Estimates, from a fitted model

Columns: ML-estimated second-order elastic constant C12 [GPa]; ML-estimated formation energy [eV/atom]; ML-estimated volume per atom V₀ [Å³/atom]; ML-estimated thermal conductivity [W/(m K)]; ML-estimated bulk modulus [GPa]
Sb0.15PdPb1.85 60 -0.28 23 13 74
PtN 143 0.35 11.7 76 228
Nb0.9014W0.0986 137 -0.03 17.8 39 183
Yb0.06Ce0.94 14.6 -0.07 34 8 20.5
MgPt2S5 52 -0.64 18.8 9 73
Mn0.01Mg0.99H2O2 42.6 -1.92 8.2 16 40.8
CoTe 62 -0.20 17.9 15 81
Hf(MoSe4)2 19.6 -0.61 25 1.4 27.3
Pd3.38Rh0.62 170 0.02 14.6 57 194
BaTl2 23.3 -0.42 34 2.1 30.3
Sr(BrO3)2 [Pa-3, no. 205] 23.0 -0.81 16.2 1.7 32.2
LiGa0.6In0.4S2 31.1 -1.17 21 4.5 45.5
CsAg [Fm-3m, no. 225] 7.3 0.01 45 1.7 8.7
La3Ga2Sb5 38.8 -0.93 29 2.2 64
VAlCu2 [Fm-3m, no. 225] 125 -0.11 13.1 22 136
Rb2Si 10.4 -0.08 41 0.8 12.4
SbTeF11 7.3 -2.16 15.1 1.3 12.9
Sn0.06Ge0.94Te 17.4 -0.21 28 1.4 35.6
MgZrRu2 111 -0.37 16.1 57 158
Ba0.75Ca0.25IF 20.0 -3.15 28 1.1 32.8
CeC 51 -0.47 18.9 11 88
Zr3Pb0.27Sn0.63 [Pm-3n] 67 -0.45 22 8 101
LiBrO3 19.1 -0.74 13.3 1.4 30.4
Cs2AgInF6 [Fm-3m] 34.8 -2.60 18.6 1.0 45.6
Ti0.77V0.23 [Im-3m, no. 229] 94 0.00 16.7 14 104
Nd0.03La0.97N0.94 [Fm-3m, no. 225] 79 -1.58 18.5 3.6 120
RbRhF4 36.1 -2.28 15.2 1.9 55